formula & symmetry & case & method & remark & result \\
\hline
Zn2(N3)N & Pna21, orthorhombic & (310) surface & ML-DFT-r2SCAN & - & surface energy σ 0.67 J m⁻² \\
cobalt(0001)/spinel-structured magnesium aluminate (001) interface & - & - & ML-r2SCAN+rVV10 with HSE06 band edges & - & electron Schottky barrier 3.30 eV \\
ZrNi/aluminum nitride (000-1) interface & - & - & ML-DFT-r2SCAN & - & interface energy 1.83 J m⁻² \\
β-Al1.25In0.25Ga0.5O3/β-Al0.25Ga1.75O3 interface on β-Al0.25Ga1.75O3(001) & - & - & an ML model of a dielectric-dependent hybrid + spin-orbit coupling & this method failed a lab check & valence band lineup (first layer measured from the second layer) -0.20 eV \\
a-Si25.6Y11.5O51.5N11.3 & - & - & ML-r2SCAN+rVV10 & a learned potential made the glass & ΔE_form -2.88 eV/atom \\
MgCo2P2 & I4/mmm & (001) surface & ML-DFT-r2SCAN & - & WF 3.14 eV \\
Hf2Si on 6H-SiC(0001) & - & - & ML-r2SCAN with HSE06 band edges & this method failed a lab check & electron Schottky barrier 0.90 eV \\
Zn2IF3 & Imm2, orthorhombic & - & ML-HSE06 with spin-orbit coupling where it matters, over all directions & - & CBM effective mass 0.35 m0 \\
fcc thorium & - & (311) surface & ML-DFT-r2SCAN & - & WF 3.27 eV \\
LaYSc2O6 & P42mc, tetragonal & (103) surface, from the bulk band edges & ML-DFT-r2SCAN & - & ionization potential 5.98 eV \\
Ca2ZnS3 & Pnma, orthorhombic & (010) surface, from the bulk band edges & ML-DFT-HSE06 & - & ionization potential 5.09 eV \\
GdMn2O4 & C2/c, monoclinic & (110) surface & ML-DFT-r2SCAN & - & DFT-r2SCAN NH3 adsorption energy -1.08 eV \\